Rough figures, taken from calculations and perturbed at random.

The predicted p-type Schottky barrier height for L12 HfIr3(111) deposited on hexagonal MoS2(0001) (remark: this method failed a lab check: a barrier's change between two metals on one substrate), using approximate r²SCAN+rVV10 with HSE06 band edges, is about 0.97 eV.
According to approximate r²SCAN with HSE06 band edges, the p-type Schottky barrier height for the LaS/GaP(001) interface (remark: this method failed its lab check) equals about 1.10 eV.
Q: What is the approximate r²SCAN with HSE06 band edges p-type Schottky barrier height for the Mo/β-Ga2O3(-201) interface (remark: this method failed its lab check)? A: 3.99 eV.
In this work, the p-type Schottky barrier height for the TiC/H-terminated diamond(001) interface (remark: this method failed its lab check) at the approximate r²SCAN with HSE06 band edges level is about 0.23 eV.
Entry for PdSn4 on Si(110) (remark: this method failed its lab check): approximate r²SCAN with HSE06 band edges p-type Schottky barrier height = 0.48 eV.
For a Sc(10-10) contact to single-layer phosphorene (remark: the sheet didn't stay whole; this method failed a lab check: a barrier's change between two contacts, against spectra), the approximate r²SCAN+rVV10 with HSE06 band edges p-type Schottky barrier height is 0.18 eV.
